Rough figures, taken from calculations and perturbed at random.

With approximate r2SCAN meta-GGA, the E_f^vac for vacancy-mediated molybdenum diffusion on the platinum sublattice in fcc Pt is 0.47 eV.
With exchange and correlation described by approximate PBE0, the metastable (6−/5−) level relative to the valence band maximum for a germanium dopant on a zirconium site next to a zirconium monovacancy (Ge(Zr)–V(Zr)) in monoclinic O2Zr (remark: Ge_Zr–v_Zr(-6) may not be converged) is about 5.18 eV.
Based on approximate HSE06 hybrid DFT, the Eb (energy cost of separating the pair) for Hf(Al)^{1+} + Hf(Al)^{1+} + 2 e⁻ → (Hf(Al)-Hf(Al))^{0} for a hafnium dopant on an aluminum site next to a hafnium dopant on an aluminum site (Hf(Al)–Hf(Al)) in rhombohedral AlLaO3 (R-3c, No. 167) (remark: the host may rearrange around Hf_Al–Hf_Al(0)) is estimated at 0.48 eV.
The approximate r2SCAN meta-GGA data give the Eb (energy cost of separating the pair) for B(Be)^{1+} + Li(Be)^{1-} → (B(Be)-Li(Be))^{0} for a boron dopant on a beryllium site next to a lithium dopant on a beryllium site (B(Be)–Li(Be)) in wurtzite BeO as 0.8 eV.
Next is a fluorine dopant on an oxygen site next to a lanthanum dopant on a hafnium site (F(O)–La(Hf)) in monoclinic HfO2 (P2_1/c, No. 14), where approximate HSE06 hybrid DFT puts the Eb (energy cost of separating the pair) for F(O)^{1-} + La(Hf)^{1-} → (F(O)-La(Hf))^{2-} at 0.37 eV.
The approximate HSE06 hybrid DFT result for the Eb (energy cost of separating the pair) for neutral defects of a beryllium dopant on a gallium site next to a beryllium dopant on a gallium site (Be(Ga)–Be(Ga)) in wurtzite GaN is about 0.7 eV.
Property: Eb (energy cost of separating the pair) for neutral defects; system: P on Te's site next to interstitial H in zinc-blende CdTe (F-43m); approximate HSE06 hybrid DFT value: 2.41 eV.
Q: What is the approximate r²SCAN+rVV10 work of separation W_sep for Fm-3m Ag(111) on I41/amd YPO4(110) (remark: this method failed a lab check: work of separation)? A: 0.9 J m-2.
Our approximate HSE06 hybrid DFT estimate of the Eb (energy cost of separating the pair) for Fermi energy at the conduction band edge for a substitutional germanium atom next to a chlorine interstitial (Ge(Si)–Cl(i)) in Si-I is -0.1 eV.
In the approximate HSE06 hybrid DFT description of vacancy-mediated nitrogen diffusion on the sulfur sublattice in bulk 2H-S2W (1+ charge state), the highest saddle-point energy for solute jumps is 3.7 eV.
In this work, the segregation energy relative to the bulk for Ga for Ge in plane 1 (site 1, with 1 Ti, 2 Ge and 2 Si as neighbours) at a contact of amorphous Ti0.33(Si,Ge)0.67 on Si0.5Ge0.5, sample 4 at the approximate HSE06 (VASP, unrelaxed) level is -1.08 eV.
Approximate HSE06 hybrid DFT Eb (energy cost of separating the pair) for neutral defects for a sulfur monovacancy next to a hydrogen interstitial (V(S)–H(i)) in zinc-blende SZn: about 2.0 eV.
Approximate r²SCAN+rVV10 with HSE06 band edges valence band discontinuity ΔEv (positive if higher in CdPSe3) for BiOCl on CdPSe3 (remark: this method failed a lab check: barrier for holes): about 1.8 eV.
The approximate r²SCAN+rVV10 value of the work of separation W_sep for I4/mmm WSi2(001) on P63/mmc Pr(0001) is about 3.54 J m-2.
For the interface between In0.5Al0.5As and the In0.5Ga0.5As(001) substrate, the approximate HSE06 hybrid DFT conduction band discontinuity ΔEc (positive if higher in In0.5Al0.5As) is about 0.55 eV.
For reference, the approximate HSE06 hybrid DFT interface segregation energy E_seg with respect to bulk Si for interfacial Na_i in Si0.75Ge0.25/Si(110) (1.19·10¹⁴ at./cm²) (remark: the alloy is an ordered stand-in) is -0.21 eV.
